The following values are all machine-learning estimates of the named functional's results, rather than calculations or measurements. Some random noise has been added.

Our ML-predicted r2SCAN+rVV10 estimate of the relaxed adhesion energy (work per area to split the interface, minimized over which surface keeps the impurity) for an interface holding O impurities at 6.4e14 cm⁻² between Rh (111) and LaAlO₃ (10-10) (remark: this method failed a lab check: a work of adhesion's change between two substrates) is about 1.10 J m-2.
We report the ML-predicted DFT-r2SCAN separation energy per unit area (after relaxation, impurity kept on the side that minimizes the energy) for the interface between Cu (001) and α-cristobalite-structured SiO₂ (101) containing Si at a dose of 7.3e14 cm^-2 (remark: not checked against measurements) as 0.2 J m-2.
Next is a monovacancy with two B and two S substituted in its first shell in Si-I, where ML-predicted DFT-HSE06 puts the total binding energy (neutral cluster relative to all its separate neutral parts, positive if bound) at about 7.0 eV.
In the case of In (101) on HfC (110) with S at a coverage of 1.05 ML trapped beneath the film (remark: this method has passed no lab check, and failed one on pairs that react), the relaxed separation work from ML-predicted r2SCAN+rVV10 is 1.0 J m-2.
Applied to the As_Hf–B_i pair in HfZrO4 (hafnium zirconate) (#7, ordered alloy), ML-predicted DFT-HSE06 gives the binding energy (positive if they attract) (between neutral defects) as about 3.2 eV.
Within the ML-predicted DFT-r2SCAN approximation, the relaxed separation work for Nb (110) deposited over 11.4 atoms/nm² of N on Ta-terminated tungsten carbide-structured TaN (0001) (remark: not checked against measurements) takes the value 5.28 J m-2.
Density functional theory with ML-predicted DFT-HSE06 puts the incremental interstitial binding energy for the Cu_i defect added to the vacancy-dopant cluster Ge4V in diamond cubic Si (Fd$\bar{3}$m) (remark: all defects neutral) at 3.4 eV.
